Surrogate-model predictions

Fm-3m La(100) on P63/mmc Er(10-10); estimated r2SCAN+rVV10; work of separation (WoS) 1.88 J/m^2